Approximate values from a learned model for known or invented materials:

| compound | space group | case | functional | work function Φ [eV] |
|---|---|---|---|---|
| Sc-Rh-Ga compound Sc₂Rh₃Ga₉ | C2/c | (11̄1)-oriented surface | ML-DFT-r2SCAN | 4.14 |
| zirconium gallium germanide (Zr₄GaGe₇) | I4̄m2 | (111)-oriented surface | ML-DFT-r2SCAN | 4.24 |
| Li-Zn-Sn-Au compound Li₉Zn₇Sn₇Au₂ | I4/m | (231)-oriented surface | ML-DFT-r2SCAN | 3.91 |
| hafnium cobalt tin germanide (Hf₆Co₃Sn₅Ge₂) | P4/mmm | (110)-oriented surface | ML-DFT-r2SCAN | 4.26 |
| lithium tantalum nitride (Li₂TaN₂) | Ibam | (010)-oriented surface | ML-DFT-PBEsol | 2.30 |
| Ba-Pd-Bi compound BaPd₂Bi | Pnma | (001)-oriented surface | ML-r²SCAN+rVV10 | 3.23 |
| Y4Hf6Ga2Os5 | C2/m | (001) surface | ML-DFT-PBEsol | 3.28 |
| Co3RuPd2 | P4mm | (112) surface | ML-r²SCAN+rVV10 | 4.81 |
| Pa-Ga-Al compound PaGaAl | Cmcm | (001)-oriented surface | ML-DFT-r2SCAN | 3.74 |
| VZnC | P4/nmm | (102) surface | ML-DFT-r2SCAN | 4.27 |
| scandium chromium silicide (Sc₂CrSi₅) | Cmcm | (010)-oriented surface | ML-DFT-r2SCAN | 4.29 |
| Ti-Rh-Ta compound TiRh₂Ta | Fm3̄m | (100)-oriented surface | ML-DFT-r2SCAN | 4.14 |